## NbCuCO₅ [P2₁/c, No. 14]
ML-hybrid DFT (HSE06) results
predicted band gap: 2.4 eV

## Tl2Pd3SnSe6 [Cm]
ML-hybrid DFT (HSE06) results
predicted band gap: 0.5 eV

## Co₉Ba₂O₁₄ [R3̄, No. 148]
ML-hybrid DFT (HSE06) results
predicted band gap: 2.3 eV

## ZrHfSe [Pmn2₁, No. 31]
ML-hybrid DFT (HSE06) results
predicted band gap: 0.0 eV

## Co₄Sb₃As [Pmm2, No. 25]
ML-hybrid DFT (HSE06) results
predicted band gap: 0.0 eV

## Tl3Na(SeCr)(CO3) [P31m]
ML-hybrid DFT (HSE06) results
predicted band gap: 1.5 eV

## Tc₃Mo₃InSe₈ [R3, No. 146]
ML-DD-r2SCANH with spin-orbit coupling results
predicted band gap: 0.9 eV

## NaLiAl2Ni4O8 [Pmn21]
ML-hybrid DFT (HSE06) results
predicted band gap: 4.2 eV

## Ga₄GeO₇ [Pmn2₁, No. 31]
ML-GW (G0W0 from r2SCAN) results
predicted band gap: 5.3 eV

## TlNaF₄ [P3₁21, No. 152]
ML-hybrid DFT (HSE06) results
predicted band gap: 4.3 eV

## Pu₃NaBr₈ [R3̄m, No. 166]
ML-hybrid DFT (HSE06) results
predicted band gap: 0.0 eV

## Na₃GeTe₃ [C2/c, No. 15]
ML-hybrid DFT (HSE06) results
predicted band gap: 1.9 eV

## Au₃Sc₂SbP₆O₂₄ [P1̄, No. 2]
ML-hybrid DFT (HSE06) results
predicted band gap: 2.6 eV

## InBa₂SbS₅ [P1, No. 1]
ML-hybrid DFT (HSE06) results
predicted band gap: 2.6 eV

## ZnSeO3 [P31]
ML-hybrid DFT (HSE06) results
predicted band gap: 5.3 eV

## TiBiSbO₆ [P3̄1c, No. 163]
ML-hybrid DFT (HSE06) results
predicted band gap: 2.9 eV

## Cu₂Ir₆Fe [C2/m, No. 12]
ML-hybrid DFT (HSE06) results
predicted band gap: 0.0 eV

## half-Heusler BiRhHf
ML-hybrid DFT (HSE06) results
predicted band gap: 0.9 eV

## Rh₈Eu₃Ca₂₁O₄₈ [C2/m, No. 12]
ML-hybrid DFT (HSE06) results
predicted band gap: 0.1 eV

## Pd₃Co₂NaSe₆ [C2/m, No. 12]
ML-hybrid DFT (HSE06) results
predicted band gap: 0.0 eV

## Sc₄Hf₂Am₂HoO₂₁ [P1̄, No. 2]
ML-hybrid DFT (HSE06) results
remark: 4f levels left out
predicted band gap: 2.4 eV

## Cs2YbF6 [P-62m]
ML-hybrid DFT (HSE06) results
predicted band gap: 0.3 eV

## SnZn₂Rh₄Ti [P4/mmm, No. 123]
ML-hybrid DFT (HSE06) results
predicted band gap: 0.0 eV

## K7Ti29WN14O25 [P1]
ML-hybrid DFT (HSE06) results
predicted band gap: 0.2 eV